{"formula": "Sc3Hf2Co2", "sg": "C2/m, #12", "xc": "ML-DFT-r2SCAN", "electron spin polarisation at ε_F [%]": 7}
{"formula": "HfScTa3ZnIr8", "sg": "P-6m2, #187", "xc": "ML-DFT-r2SCAN", "electron spin polarisation at ε_F [%]": 9}
{"formula": "URuIr2", "sg": "P4/mmm", "xc": "ML-DFT-r2SCAN", "electron spin polarisation at ε_F [%]": 34}
{"formula": "LaSc2Ru3", "sg": "P4/mmm, #123", "xc": "ML-DFT-r2SCAN", "electron spin polarisation at ε_F [%]": -14}
{"formula": "Co2Ni3", "sg": "C2/m, #12", "xc": "ML-DFT-r2SCAN", "electron spin polarisation at ε_F [%]": -71}
{"formula": "V10Sb6Br", "sg": "P-31m, #162", "xc": "ML-DFT-r2SCAN", "electron spin polarisation at ε_F [%]": 4}
{"formula": "Ti3WCo2", "sg": "P4/mmm, #123", "xc": "ML-DFT-r2SCAN", "electron spin polarisation at ε_F [%]": 24}
{"formula": "ZrTiCo8PtAu", "sg": "Pnma, #62", "xc": "ML-DFT-r2SCAN", "electron spin polarisation at ε_F [%]": -53}